ML estimates for possibly hypothetical materials.

Task: estimate the ML-r²SCAN result for GaNi12Sn4S7 (space group P63/mmc).
Answer: phonon-limited resistivity at 300 K 57 μΩ cm